# ML estimates for real and hypothetical materials

ML-DFT (r2SCAN) gives Sb and Te on each other's sites in TiSbTe (space group Immm) (charge: 0) a close anti-site pair energy of 0.70 eV.

ML-r2SCAN+rVV10 gives Al and In on each other's sites in In7AlP8 (space group F-43m) (charge: 0) a close anti-site pair energy of -0.20 eV.

ML-DFT (r2SCAN) predicts that the Ga_P–P_Ga double antisite in GaPO2S2 (space group P1) (charge: 0) has a close anti-site pair energy of 2.14 eV.

ML-DFT (r2SCAN) gives Sc and Al on each other's sites in Sc5HfAl4 (space group P4/mmm) (charge: 0) a close anti-site pair energy of 1.15 eV.

ML-DFT (r2SCAN) gives the Cs_Ge–Ge_Cs double antisite in Cs2SrGeO4 (space group P21/m) (charge: 0) a close anti-site pair energy of 5.09 eV.

ML-r2SCAN+rVV10 gives the Tl_K–K_Tl double antisite in potassium thallium vanadium selenide KTl2VSe4 (space group I-42m) (charge: 0) a close anti-site pair energy of 0.59 eV.

ML-DFT (r2SCAN) predicts that the Cu_Hf–Hf_Cu double antisite in Hf-Cu compound HfCu12 (space group I4/mmm) (charge: 0) has a close anti-site pair energy of 1.86 eV.

ML-DFT (r2SCAN) predicts that the Ga_Pd–Pd_Ga double antisite in palladium iridium gallium boride Pd2Ir5GaB2 (space group P4/mbm) (charge: 0) has a close anti-site pair energy of 1.15 eV.

ML-r2SCAN+rVV10 predicts that the Li_Hf–Hf_Li double antisite in lithium hafnium telluride Li4HfTe4 (space group I-42m) (charge: 0) has a close anti-site pair energy of 1.69 eV.

ML-DFT (r2SCAN) gives Tl and As on each other's sites in Tl3AsS3 (space group R3m) (charge: 0) a close anti-site pair energy of 1.18 eV.

ML-r2SCAN+rVV10 gives the Ba_Zr–Zr_Ba double antisite in zirconium barium fluoride ZrBaF6 (space group P2/c) (charge: 0) a close anti-site pair energy of 3.08 eV.

ML-r2SCAN+rVV10 gives Al and Ge on each other's sites in AlGeTe (space group R-3m) (charge: 0) a close anti-site pair energy of 1.09 eV.

ML-DFT (r2SCAN) predicts that the Ru_Sc–Sc_Ru double antisite in scandium ruthenium phosphide ScRu4P2 (space group P42/mnm) (charge: 0) has a close anti-site pair energy of 2.88 eV.

ML-DFT (r2SCAN) gives Al and Ga on each other's sites in GaAl3N4 (space group Pmn21) (charge: 0) a close anti-site pair energy of 0.01 eV.

ML-DFT (r2SCAN) predicts that paired Mn-on-V and V-on-Mn antisites in vanadium manganese carbide V3MnC2 (space group Pc) (charge: 0) has a close anti-site pair energy of 0.74 eV.

ML-DFT (r2SCAN) gives the Sn_Sc–Sc_Sn double antisite in Sc-Sn compound Sc2Sn (space group P63/mmc) (charge: 0) a close anti-site pair energy of 2.81 eV.

ML-r2SCAN+U gives the Gd_N–N_Gd double antisite in gadolinium oxynitrate (space group Pcca) (charge: 0) a close anti-site pair energy of 6.17 eV.

ML-DFT (r2SCAN) predicts that Ni and Cu on each other's sites in Ni3Cu (space group Pm-3m) (charge: 0) has a close anti-site pair energy of 0.01 eV.

ML-DFT (r2SCAN) predicts that paired V-on-Ta and Ta-on-V antisites in tantalum vanadium silicide Ta2V3Si (space group R-3m) (charge: 0) has a close anti-site pair energy of 0.31 eV.

ML-DFT (r2SCAN) predicts that the Zn_O–O_Zn double antisite in zinc monoxide (space group I4/mcm) (charge: 0) has a close anti-site pair energy of 8.70 eV.

ML-DFT (r2SCAN) gives the C_W–W_C double antisite in tungsten beryllium carbide W2Be2C3 (space group R-3m) (charge: 0) a close anti-site pair energy of 11.62 eV.

ML-r2SCAN+U predicts that the Co_Sb–Sb_Co double antisite in Ba3CoSb2O9 (space group P-3m1) (charge: 0) has a close anti-site pair energy of 1.55 eV.

ML-DFT (r2SCAN) gives the Zr_Zn–Zn_Zr double antisite in zinc zirconate (space group R3c) (charge: 0) a close anti-site pair energy of 0.44 eV.

ML-r2SCAN+U predicts that the La_Na–Na_La double antisite in NaLaScTaO6 (space group P21) (charge: 0) has a close anti-site pair energy of 0.76 eV.